In3Se4 (0001) in R-3m by ML-RPBE → energy of adsorption of COOH (GGA-RPBE) 0.65 eV
AgScHfTiTe6 (001) in P1 by ML-BEEF-vdW, on RPBE's structures → ΔE_ads of H* (DFT, BEEF-vdW) 0.99 eV
LaAg6Sn2 in P4/mmm, (001) surface by an ML model of the study of adsorption in HSE06+D4 (starting from r²SCAN's structures) → HSE06-D4 E_ad of N 0.21 eV
Ba2SiO4 in P63, (11-20) surface by ML-RPBE → energy of hydrogen adsorption with the revised Perdew–Burke–Ernzerhof (RPBE) functional 0.54 eV